At the ML-r2SCAN+U level, Al₅MnO₉ (Cc, no. 9) shows an estimated band gap of 1.39 eV.

According to ML-DFT (r2SCAN), WCdMg₂O₆ (P2₁, no. 4) has an estimated band gap of 3.33 eV.

At the ML-r2SCAN+rVV10 level, AgTl₅O₈ (P-4, no. 81) shows an estimated band gap of 0.00 eV.

At the ML-DFT-PBEsol level, SnLaBa (I4/mmm, no. 139) shows an estimated band gap of 0.00 eV.